Estimated by a model fitted to DFT

diamond-cubic Ge (Fd-3m), interstitial F beside substitutional Sn on the Ge sublattice
functional: estimated HSE06
binding energy of the +1 complex: -0.02 eV

HfO2 (Pca21), B on Hf's site next to Ta on Hf's site
functional: ML-predicted HSE06
fixed-charge binding energy for B_Hf(-1) + Ta_Hf(+1) → B_Hf–Ta_Hf(0): 0.56 eV

silicon, first-neighbour pair formed by Au at a site normally held by Si and interstitial K
functional: surrogate HSE06
complex binding energy for total charge 0: 0.71 eV

α-quartz SiO2 (P3221), one P atom in place of a host O atom in the first coordination shell of Sr occupying one Si site
functional: ML-predicted HSE06
binding energy with pair and constituents neutral: 5.25 eV

bixbyite In2O3, Al occupying one In site immediately neighbouring a single Ca atom replacing In
functional: ML-predicted HSE06
fixed-charge binding energy (q = 0): 0.44 eV

α-Al2O3 (R-3c), substitutional F on the O site directly beside one Fe atom in an interstitial position
functional: ML-HSE06
binding energy for F_O(+1) + Fe_i(+1) → F_O–Fe_i(+2): -0.33 eV

zinc-blende GaAs (F-43m), Mn on Ga's site next to Se on As's site
functional: ML-estimated HSE06
binding energy (positive if they attract) (Mn_Ga(0) + Se_As(+1) → Mn_Ga–Se_As(+1)): 0.32 eV

hexagonal GaN, complex of a Hf atom occupying a Ga site and an extra, interstitial N atom
functional: estimated HSE06
neutral binding energy: 2.07 eV

zircon-type HfSiO4, Cu on Si's site next to a vacancy of O
functional: ML-HSE06
binding energy (attraction positive) for Cu_Si(-3) + v_O(0) → Cu_Si–v_O(-3): 1.17 eV

β-Si3N4, 1NN complex of substitutional C on the N site with substitutional Nb on the Si site
functional: estimated HSE06
stabilization energy of the pair in C_N(-1) + Nb_Si(+1) → C_N–Nb_Si(0): 1.23 eV

tetragonal SrTiO3 (I4/mcm), Mg_Ti substitutional defect immediately neighbouring one Y atom in place of a host Sr atom
functional: ML-estimated HSE06
stabilization energy of the pair in Mg_Ti(0) + Y_Sr(+1) → Mg_Ti–Y_Sr(+1): 0.04 eV

cubic ZnS, Sr_Zn-V_S pair
functional: surrogate HSE06
energy lowering upon pairing, Sr_Zn(0) + v_S(-2) → Sr_Zn–v_S(-2): 0.97 eV

zinc-blende SiGe (F-43m), 1NN complex of one Ni atom in place of a host Si atom with a vacant Si site, an ordered alloy
functional: estimated HSE06
charge-conserving binding energy for Ni_Si(-1) + v_Si(-1) → Ni_Si–v_Si(-2): 0.39 eV

InGaZnO4 (P2/m), nearest-neighbor pair of the Zn vacancy and a La_In substitution, an ordered alloy
functional: ML-estimated HSE06
complex binding energy for total charge +1: 0.31 eV

zinc-blende InP, Ga in place of one P atom beside Fe substituting for In
functional: estimated HSE06
binding energy (positive if they attract) (Fe_In(0) + Ga_P(+2) + h⁺ → Fe_In–Ga_P(+3)): 1.22 eV

monoclinic ZrO2, complex of a Mo_Zr substitution and a F interstitial
functional: estimated HSE06
energy released by the reaction Mo_Zr(0) + F_i(-1) → Mo_Zr–F_i(-1): 0.1 eV